Calculated results with some random noise added

approximate HSE06 gives a complex of fluorine substituting for oxygen and a hafnium vacancy in hafnon (HfSiO4) a binding energy (attraction positive) for F_O(+1) + v_Hf(-2) → F_O–v_Hf(-1) of 1.68 eV.

approximate r2SCAN gives Si atom at an interstitial site, q = 0 in BAs (F-43m) (zinc-blende) a diffusion barrier (in all three dimensions) of 1.58 eV.

approximate HSE06 predicts that the O_N-S_N complex in cubic BN has a binding energy (positive if they attract) (between neutral defects) of 1.68 eV.

approximate HSE06 gives As on C's site next to P on C's site in diamond (remark: As_C–P_C(-2) has rearranged away from the named sites; the host may rearrange around As_C–P_C(-2)) a binding energy associated with As_C(0) + P_C(0) + 2 e⁻ → As_C–P_C(-2) of 3.32 eV.